At the ML-RPBE level, the FePdPt(31-1) surface in C2/m, No. 12 shows a WF of 4.78 eV.